Machine-learning estimates, not calculations

compound & functional & remark & work of separation W$_{sep}$ [J/m^2] \\
\hline
Ni$_{3}$P(110)/CrSb(10-10) interface & estimated r²SCAN+rVV10 & - & 1.84 \\
Amm2 KNbO3(100) on Fm-3m CaF2(110) & estimated r²SCAN+rVV10 & - & 0.69 \\
Pnma Ir2Si(100) on I-4 Zr3Te(110) & estimated r²SCAN+rVV10 & - & 5.86 \\
Nb$_{3}$Sn(110)/K$_{3}$Bi(0001) interface & estimated r²SCAN+rVV10 & this method failed a lab check: work of separation & 0.94 \\
Pd(111)/Mo$_{2}$N(001) & estimated r²SCAN+rVV10 & this method has passed no lab check, and failed one on pairs that react & 3.77 \\
Nb$_{3}$B$_{4}$(101)/YbHg(110) interface & estimated r²SCAN+rVV10 & - & 2.67 \\
ZrSi$_{2}$(010)/Be(0001) interface & estimated r²SCAN+rVV10 & - & 3.07 \\
La(111) on AlF3(10−10) (rhombohedral trifluoride structure) & estimated r²SCAN+rVV10 & this method failed a lab check: a work of adhesion's change between two substrates & 1.45 \\
Mg(0001)/Nb$_{4}$O$_{5}$(100) interface & estimated r²SCAN+rVV10 & - & 2.06 \\
LaB$_{6}$(111)/PdCu$_{3}$(111) interface & estimated r²SCAN+rVV10 & - & 2.27 \\
P63/mcm Ta5N6(0001) on Fd-3m YPt2(111) & estimated r²SCAN+rVV10 & - & 4.19 \\
Pt(100)/CuBr(110) interface & estimated r²SCAN+rVV10 & this method failed a lab check: work of separation & 1.39 \\